# ML estimates

When CuBi2TeO8 (C2/m) is calculated with ML-r2SCAN, the reflectance (650 nm) is 24.6 %.
We ran ML-r2SCAN on Pt9Co6In6V4 (#38) and found that its colour CIELAB (L*) is 81.0.
When Pt5N3Sb (#38) is calculated with ML-r2SCAN, the cohesive energy is 5.00 eV/atom.
When BaLaZnCo4Si2Pd (#107) is calculated with ML-r2SCAN, the elastic constant (C33) is 73 GPa.
When Mg6PdZn5 (P2/m) is calculated with ML-r2SCAN, the interband ε2 (3 eV) is 5.98.
We ran ML-r2SCAN on a neutral gold vacancy (V_Au) in IrAu3Si3 (#12) (Au-rich growth conditions) and found that its unrelaxed formation energy is 0.85 eV.
We ran ML-r2SCAN on IrNi3Sb8 (#10) and found that its absorption of a small sphere in water (400 to 700 nm) is 9.3 μm²/μm³.
When the (100) surface of InGa2Ag3S6 (Pmma) is calculated with ML-r2SCAN, the predicted gap at face is 0.85 eV.